Surrogate-model predictions

surrogate r2SCAN+rVV10 predicts that LaRh2(111) deposited on CaGa4O7(100) (remark: this method failed a lab check: work of separation) has a work of separation W_sep of 3.15 J m-2.

surrogate r2SCAN+rVV10 predicts that TbMg(100) deposited on BiOBr(001) (remark: this method failed a lab check: work of separation) has a work of separation W_sep of 1.72 J m-2.

surrogate r2SCAN+rVV10 predicts that I4/mmm Hf3Te2(001) on I4/mmm Sr3Ti2O7(001) (remark: this method failed a lab check: work of separation) has a work of separation W_sep of 0.38 J m-2.

surrogate r2SCAN+rVV10 gives Pnma PdSi(101) on P-3m1 Nd2O2S(0001) (remark: this method failed a lab check: work of separation) a work of separation W_sep of 1.14 J m-2.